Please note that all values here are machine-learned estimates of the indicated method's results, not actual calculations or measurements. Some random noise has been added.

Method: estimated r2SCAN meta-GGA; property: interfacial dopant segregation energy; structure: a single sulfur interstitial located at the Si (111)/La boundary (remark: an idealized interface); value: -5.4 eV.
With estimated HSE06 hybrid DFT, the binding energy (positive if they attract) (between neutral defects) for the Te_O-Pdᵢ associate in θ-Al₂O₃ (No. 12) is 0.53 eV.
When a defect pair of carbon replacing arsenic and bromine replacing arsenic in cubic GaAs is treated with estimated HSE06 hybrid DFT, the association energy (positive if bound) for neutral pair from neutral constituents is about 1.47 eV.
We consider substitutional Bi on the Ca site neighboring substitutional H on the F site in calcium fluoride (Fm-3m), for which the estimated HSE06 hybrid DFT binding energy Eb for neutral pair from neutral constituents (isolated defects minus complex) is about 4.33 eV.
Checked the estimated HSE06 hybrid DFT association energy (neutral defects, positive if bound) for a complex of Bi replacing Si and P replacing Ge (Bi<sub>Si</sub>–P<sub>Ge</sub>) in zinc-blende SiGe (ordered alloy) and got 0.42 eV.
Q: What is the estimated HSE06 hybrid DFT Eb (neutral defects, positive means attraction) for vanadium in an interstitial position next to Cr in an interstitial position in zinc-blende SiGe (F-43m, #216, an ordered alloy)? A: 1.3 eV.
Evaluating the complex binding energy for neutral defects (isolated defects minus complex) for In on a lattice site neighboring Mo on a lattice site in diamond cubic elemental silicon with estimated HSE06 hybrid DFT gives -0.14 eV.
Q: What is the estimated HSE06 hybrid DFT binding energy (positive if they attract) (between neutral defects) for Ti on B's site next to interstitial Mn in h-BN (P63/mmc)? A: 1.5 eV.
Using estimated r2SCAN meta-GGA, we find that the solute segregation energy (energy with the dopant at its preferred interface site less that with it in the semiconductor) for phosphorus substituting for Si at the plane of contact between VGe2 and SiGe (110) (remark: an idealized interface) is -1.6 eV.
In the case of an interface between Ni2B and Si (111) containing the niobium interstitial (remark: an idealized interface), the solute segregation energy (energy with the dopant at its preferred interface site less that with it in the semiconductor) from estimated r2SCAN meta-GGA is -1.76 eV.
With exchange and correlation described by estimated HSE06 hybrid DFT, the pair binding energy for neutral defects (positive means attraction) for an As_Si-Cr_Si pair in Si is about 1.9 eV.
Q: What is the estimated HSE06 hybrid DFT association energy (neutral pair from neutral constituents, positive = bound) for a Re_Al-V_O pair in corundum (aluminum(III) oxide)? A: 1.8 eV.
The entry for the B_Hf–In_Hf complex in o-hafnium oxide (Pca21, no. 29) records the estimated HSE06 hybrid DFT association energy (neutral defects, energy cost of separating the pair) as 0.4 eV.
The estimated r2SCAN meta-GGA prediction for the interfacial dopant segregation energy of a substitutional arsenic atom at the interface of Si (111) with an overlayer of Ni5Ga3 (remark: an idealized interface) is about -0.50 eV.
Checked the estimated r2SCAN meta-GGA segregation energy (final minus initial energy as the dopant leaves the semiconductor interior for the best interface site) for interstitial vanadium in the interfacial region of Nb3Ge (A15)/Ge (110) (remark: an idealized interface) and got -3.60 eV.
Checked the estimated r2SCAN meta-GGA relaxed film-substrate work of separation for a film of Au (111) on TiO2-terminated SrTiO3 (001) with 9.9 fluorine atoms per square nanometre at the interface (remark: not checked against measurements) and got 1.2 J m-2.
What does estimated r2SCAN meta-GGA give for the dopant segregation energy (positive if the dopant prefers the semiconductor interior to every interface site) of the beryllium-on-Ge substitution at the boundary between Ge (111) and a film of CuGa2 (relaxed from COD 1524302) (remark: an idealized interface)? 0.1 eV.
